Estimated by a model fitted to DFT

[ML-predicted r2SCAN+rVV10] LaNi2 (100)/V3Sb (110) stack: work of separation W_sep = 3.9 J m-2
[ML-predicted r2SCAN+rVV10] AuSn (10-10)/CsICl2 (01-12) stack (remark: this method failed a lab check: work of separation): work of separation W_sep = 0.6 J m-2